Estimates for ideal, clean interfaces

{"formula": "Pnma Pt2Ge3(201) on Pm-3m YZn(100)", "xc": "surrogate r2SCAN+rVV10", "separation work [J/m2]": 3.11}
{"formula": "Co₂MnGa(100)/ZrIr₃(100)", "xc": "surrogate r2SCAN+rVV10", "separation work [J/m2]": 6.6}
{"formula": "TiB₂(0001)/CaZnF₄(101)", "xc": "surrogate r2SCAN+rVV10", "remark": "this method failed a lab check: work of separation", "separation work [J/m2]": 3}
{"formula": "BaMoO₃(100)/CrB₄(100)", "xc": "surrogate r2SCAN+rVV10", "separation work [J/m2]": 3.78}
{"formula": "RhSi(111)/Pt(111)", "xc": "surrogate r2SCAN+rVV10", "separation work [J/m2]": 3.85}
{"formula": "Pmmn RuB2(110) on Pm-3n Mo3Ge(110)", "xc": "surrogate r2SCAN+rVV10", "separation work [J/m2]": 4.83}
{"formula": "P63/mmc Nb2GaC(10-10) on P-3m1 HfSe2(0001)", "xc": "surrogate r2SCAN+rVV10", "remark": "this method failed a lab check: work of separation", "separation work [J/m2]": 0.93}
{"formula": "TiB(001)/RuAl(100)", "xc": "surrogate r2SCAN+rVV10", "separation work [J/m2]": 7.85}
{"formula": "TiN(100)/PdSi(111)", "xc": "surrogate r2SCAN+rVV10", "separation work [J/m2]": 1.44}
{"formula": "FeNi₃(100)/Na₂HgO₂(001)", "xc": "surrogate r2SCAN+rVV10", "remark": "this method failed a lab check: work of separation", "separation work [J/m2]": 0.44}
{"formula": "ZnGa₂O₄(110)/SrY₂O₄(001)", "xc": "surrogate r2SCAN+rVV10", "separation work [J/m2]": 1.27}
{"formula": "Pt(001)/baddeleyite-type ZrO₂(111)", "xc": "surrogate r2SCAN+rVV10", "remark": "this method failed a lab check: a work of adhesion's change between two substrates", "ideal work of separation (W_sep) [J/m2]": 1.34}
{"formula": "Cu₃Sn(001)/TlI(010)", "xc": "surrogate r2SCAN+rVV10", "remark": "this method failed a lab check: work of separation", "separation work [J/m2]": 0.48}
{"formula": "TiSe(101̄0)/LuIr₂(110)", "xc": "surrogate r2SCAN+rVV10", "separation work [J/m2]": 2.84}
{"formula": "MgAl₂O₄(110)/RbCl(110)", "xc": "surrogate r2SCAN+rVV10", "separation work [J/m2]": 0.53}
{"formula": "Ta₂B(101)/KMgF₃(100)", "xc": "surrogate r2SCAN+rVV10", "remark": "this method failed a lab check: work of separation", "separation work [J/m2]": 1.03}